Machine-learning estimates for materials that may not exist (not first-principles results).

compound	symmetry	theory	remark	result
melt-quenched amorphous 30.8La2O3·46.2TiO2·23.1Ta2O5	-	ML-r2SCAN meta-GGA	a learned potential made the glass	static dielectric constant 23
lutetium disilicate	Cm, #8	ML-r2SCAN, quasi-harmonic to first order	-	mean linear thermal expansion at 300 K by r2SCAN 2 10⁻⁶/K